Learned estimates of DFT results (not simulated directly).

Task: estimate the ML-r²SCAN+rVV10 with HSE06 band edges result for substitutional As on the Se site in rhombohedral CdIn4P4Se (R3m) (remark: further charges may be stable).
Answer: acceptor ionization energy (-1/0) 0.13 eV